Note: every value here is a machine-learned estimate of the named method's result; none was calculated or measured. Some random noise has been added.

Next is one N atom in place of a host Ge atom and the C_Ge substitutional defect in adjacent positions in the germanium lattice (remark: all defects neutral), where surrogate HSE06 puts the pair binding energy at 0.6 eV.
Going by surrogate HSE06, the binding energy (neutral pair relative to its separate neutral parts, positive if bound) for Hf at an interstitial site directly beside Ga at a site normally held by Ge in germanium should be 1.4 eV.
In the case of a vacant site bordered by two Ge and two Se in substitutional positions in silicon (remark: all defects neutral), the total binding energy from surrogate HSE06 is 6.28 eV.
The pair binding strength (energy by which the neutral pair lies below its separate neutral constituents) obtained with surrogate HSE06 for germanium with substitutional S on the Ge site sitting right next to one Co atom in an interstitial position is about 1.92 eV.
The value we adopt for the surrogate HSE06 pair stabilization energy (energy saved by combining two neutral defects into a neutral complex) of Ca occupying one Ge site as a nearest neighbour of the Nb-on-Si substitution in SiGe, ordered as zinc blende (the real alloy is random) is about 3.21 eV.
Density functional theory with surrogate HSE06 puts the pairing energy (isolated neutral defects minus neutral pair, positive if bound) for the nearest-neighbour configuration of Pt at a site normally held by Si and a single C atom replacing Ge in SiGe at 0.8 eV.
We consider the vacancy-centred SV cluster in Si with one Nb atom in an interstitial position attached, for which the surrogate HSE06 neutral-interstitial binding energy is about 2.9 eV.
